Machine-learning estimates, not calculations

Within ML-estimated r²SCAN+rVV10, α2-Ti₃Al(20-21)/tetragonal InGaAs₂(100) [zincblende (110)] (remark: this method failed a lab check: work of separation) is found to have an ideal work of separation (W_sep) of 2.43 J m-2.
fcc Pt(100)/tetragonal GeO₂(100) was studied in ML-estimated r²SCAN+rVV10 (remark: this method failed a lab check: work of separation), where its ideal work of separation (W_sep) equals 0.82 J m-2.